Rough figures, taken from calculations and perturbed at random.

The approximate r2SCAN+rVV10 result for the work per unit area to separate the interface into two free surfaces of fcc Au(111)/rhombohedral GeTe(11-20) (remark: this method failed a lab check: work of separation) is 0.81 J m-2.
The approximate HSE06 prediction for the binding energy of the complex for (Be(B)-C(N))′′ formed from Be(B)′ + C(N)′ (energy cost of separating the pair) of Be on B's site next to C on N's site in BN (F-43m) is about -1.87 eV.
This section concerns interstitial zirconium diffusion in θ-alumina (charge state +2), whose migration energy along [0 0 1] in approximate r2SCAN is 1.7 eV.
With approximate r2SCAN, the vacancy formation energy (VFE) for the chromium–vacancy pair moving on the tantalum sublattice in bcc tantalum is 3.02 eV.
Applied to the Sn-doped a-Mo0.33Si0.67/Si contact (sample 2, dopant on Si site 1 in plane 2, with 4 Si neighbors), approximate HSE06 (Ansatz, unrelaxed, k points: 2, spin orbit: False) gives the E_seg relative to the bulk as 0.03 eV.
With exchange and correlation described by approximate HSE06, the metastable E_CBM - E(-/2-) for a pair made of the gallium vacancy and a hafnium dopant on a gallium site in β-gallium oxide (remark: Hf_Ga–v_Ga can rearrange into a lower defect) is 3.0 eV.
Note on interstitial Na at the Si0.5Ge0.5/Si(001) interface (areal density 1.69 × 10¹⁴ cm⁻²) (remark: the alloy is an ordered stand-in): interfacial segregation energy relative to bulk Si0.5Ge0.5 with approximate HSE06 is -0.01 eV.
